## MgCoRh4Ga2 (001) (space group P4/mmm, tetragonal)
ML-DFT-r2SCAN results
work function: 3.84 eV

## TaTi2Sb (space group P4_2/mbc, tetragonal)
ML-DFT-r2SCAN results
bulk modulus: 142 GPa

## a-Ta0.9Tm0.1O2.4 on top of Si
ML-r2SCAN with hybrid band edges results
remark: a learned potential made the glass; this method failed a lab check; 4f levels left out
electron barrier: 0.68 eV

## BiNiTe (space group Immm, orthorhombic)
ML-DFT-r2SCAN results
resistivity at 300 K: 29.5 μΩ cm